ML estimates for possibly hypothetical materials

Formula  Symmetry  Theory  Lowest plasmon frequency [eV]
tetragonal Ni7ZnSi2  I4/mmm  ML-r²SCAN  17.8
tetragonal SmZrPt  P4/nmm  ML-r²SCAN  12.7
tetragonal Zr2Ni2Rh4B  I4/mmm  ML-r²SCAN  12.6
tetragonal AgZr4Nb5  P4/mmm  ML-r²SCAN  12.5
tetragonal NbCo2Ru  P4/mmm  ML-r²SCAN  11.7
trigonal HoPdSi2  P-3m1  ML-r²SCAN  16.8
hexagonal Nd3Pt13B2  P63/mmc  ML-r²SCAN  14.3
tetragonal BaPrMn2O5  P4/mmm  ML-r2SCAN+U  1.3